Properties predicted by machine learning for real and hypothetical materials (not simulated directly):

When AgInTe2(001) with a RuAs2(010) overlayer is calculated with ML-r2SCAN+rVV10 with HSE06 band edges, the valence band lineup (RuAs2 measured from AgInTe2) is -0.59 eV.
When InPO4(010) with a GeSe(100) overlayer is calculated with ML-r2SCAN+rVV10 with HSE06 band edges, the valence band lineup (GeSe measured from InPO4) is 3.62 eV.
When orthorhombic CsPbBr3(010) with a PtP2(100) overlayer is calculated with ML-r2SCAN+rVV10 with HSE06 band edges, the valence band lineup (PtP2 measured from CsPbBr3) is -0.19 eV.
When Cu3NbS4(110) with a LaFeO3(100) overlayer is calculated with ML-r2SCAN+rVV10 with HSE06 band edges, the valence band lineup (LaFeO3 measured from Cu3NbS4) is -1.24 eV.